Estimates, from a fitted model

For each compound: ML-estimated melting point [kelvin]; ML-estimated formation enthalpy per atom [eV/atom]; ML-estimated thermal conductivity κ [W/(m K)]; ML-estimated Debye temperature [K]
CrCuO6P2 1257 -2.12 3.4 440
MgGeP2 1318 -0.41 21 400
TiSn 1579 -0.43 4.4 320
Cu9K4 (space group No. 14) 762 0.12 65 210
CeBrO 1798 -3.29 2.5 250
Br3Lu 1227 -2.12 1.5 140
Al2Cr 1515 -0.16 13 520
CaCu2S4Zn 1225 -0.94 1.9 270
Na7PS6 1023 -1.19 1.2 290
TaAu2 1771 -0.11 28 240
H4PbNF3 592 -1.31 1.0 260
I6LuRb3 929 -1.67 0.57 100
Br3CaH 568 -1.64 0.9 160
BrCl 219 -0.12 1.2 130
TaReTe2Cl17 473 -0.87 0.8 140
CoPtZr2 1715 -0.74 15 270
Cs2Se 919 -1.32 0.78 110
CdHgSnS4 (space group Ama2) 1033 -0.50 0.9 190
EuO4P2 1070 -2.61 2.8 320
B3Na5S7 817 -1.00 1.9 290
Rb9La4Cl21 960 -2.49 0.8 180
Fe3CuO4 1535 -1.43 5.8 450
YbI2 (space group Pnnm) 1066 -1.75 0.9 120